Estimates for ideal, clean interfaces

| Formula | Method | Remark | Work of separation [J/m²] |
|---|---|---|---|
| film of Cu(111) [Fm-3m] on InP(110) [F-43m] | estimated r²SCAN+rVV10 | this method failed a lab check: work of separation | 1.7 |
| film of HfN(100) [Fm-3m] on Ti3AlN(100) [Pm-3m] | estimated r²SCAN+rVV10 | - | 2.3 |
| CoAl(110) on Ti-terminated 211 MAX-type Ti2AlN(0001) | estimated r²SCAN+rVV10 | this method has passed no lab check, and failed one on pairs that react | 5 |
| film of Ti3AlC(100) [Pm-3m] on FeNi(100) [P4/mmm] | estimated r²SCAN+rVV10 | - | 3.7 |
| film of ZrNi3(10-10) [P6_3/mmc] on WN(10-10) [P-6m2] | estimated r²SCAN+rVV10 | - | 2.9 |
| film of HfH2(101) [I4/mmm] on Ba2MgWO6(100) [Fm-3m] | estimated r²SCAN+rVV10 | this method failed a lab check: work of separation | 2 |
| film of ZnSe2(110) [Pa-3] on InSb(110) [F-43m] | estimated r²SCAN+rVV10 | - | 1 |
| film of NbN(100) [Fm-3m] on HgCdTe2(100) [P-4m2] [zincblende (110)] | estimated r²SCAN+rVV10 | this method failed a lab check: work of separation | 0.9 |
| film of TiN(100) [Fm-3m] on K2HgO2(001) [I4/mmm] | estimated r²SCAN+rVV10 | this method failed a lab check: work of separation | 0.4 |
| film of V(110) [Im-3m] on VIr3(110) [Pm-3m] | estimated r²SCAN+rVV10 | - | 6 |
| P4/nmm CuMnAs(001) on Fm-3m PtSn2(111) | estimated r²SCAN+rVV10 | - | 1.9 |
| film of WS2(0001) [P6_3/mmc] on Zr2N2S(0001) [P6_3/mmc] | estimated r²SCAN+rVV10 | - | 0.3 |
| film of Ru(10-10) [P6_3/mmc] on OsAl2(110) [I4/mmm] | estimated r²SCAN+rVV10 | this method failed a lab check: work of separation | 5 |
| film of TlBiTe2(0001) [R-3m] on La3TaO7(110) [Cmcm] | estimated r²SCAN+rVV10 | - | 0.8 |
| film of TiC(100) [Fm-3m] on TiSe2(0001) [P-3m1] | estimated r²SCAN+rVV10 | - | 0.7 |
| I4/mmm VNi3(101) on P63mc ZnO(0001)A | estimated r²SCAN+rVV10 | this method failed a lab check: work of separation | 3.8 |
| Fd-3m Bi2Ru2O7(111) on P63/mmc AuSn(0001) | estimated r²SCAN+rVV10 | - | 1.4 |
| film of YSi2(11-20) [P6/mmm] on NaTmS2(0001) [R-3m] | estimated r²SCAN+rVV10 | this method failed a lab check: work of separation | 0.8 |
| film of CoPt(101) [P4/mmm] on CdS(110) [F-43m] | estimated r²SCAN+rVV10 | this method failed a lab check: work of separation | 1.3 |
| film of Pt(111) [Fm-3m] on Mg(0001) [P6_3/mmc] | estimated r²SCAN+rVV10 | - | 3.7 |
| film of Yb(111) [Fm-3m] on Ca2Ge(100) [Pnma] | estimated r²SCAN+rVV10 | this method failed a lab check: work of separation | 1.1 |
| film of FePt(001) [P4/mmm] on Bi2TeO6(010) [Cmce] | estimated r²SCAN+rVV10 | this method failed a lab check: work of separation | 2.7 |
| film of TaGe2(0001) [P6_222] on YAg(111) [Pm-3m] | estimated r²SCAN+rVV10 | - | 2.5 |
| film of Ti6Ge5(010) [Ibam] on La2O2S(01-11) [P-3m1] | estimated r²SCAN+rVV10 | this method failed a lab check: work of separation | 1.1 |
| film of Pd(111) [Fm-3m] on BiO2(100) [C2/c] | estimated r²SCAN+rVV10 | this method failed a lab check: work of separation | 1 |
| Cr(110) on ilmenite-type MgTiO3(0001) | estimated r²SCAN+rVV10 | this method failed a lab check: a work of adhesion's change between two substrates | 1 |
| film of Pd7Se4(010) [P2_12_12] on GdTaO4(001) [P2/c] | estimated r²SCAN+rVV10 | this method failed a lab check: work of separation | 0.8 |
| P4/mmm CuAu(101) on P6/mmm LaGa2(10-12) | estimated r²SCAN+rVV10 | - | 2.4 |
| film of ZrN(100) [Fm-3m] on Co2Si(100) [Pnma] | estimated r²SCAN+rVV10 | - | 4.1 |
| film of NbTe2(20-1) [C2/m] on CoPt(001) [P4/mmm] | estimated r²SCAN+rVV10 | - | 1.7 |
| I4/mmm In(110) on Fm-3m Co2MnAl(111) | estimated r²SCAN+rVV10 | - | 2.9 |
| film of NiAl(111) [Pm-3m] on CuInSe2(110) [I-42d] | estimated r²SCAN+rVV10 | this method failed a lab check: work of separation | 1.7 |